Machine-learning estimates for materials that may not exist (not calculations)

ML-r2SCAN+U run on CdPa2NpO8 in I-4m2, no. 119, (001)-oriented surface, from the bulk band edges finished: E_vac − E_VBM = 5.27 eV
ML-r2SCAN+rVV10 run on monoclinic HfZrO4(001) [ferroelectric hafnia (100)] grown on SrRh2O4(001) [Pnma] (remark: this method failed a lab check) finished: ideal work of separation = 2.17 J m-2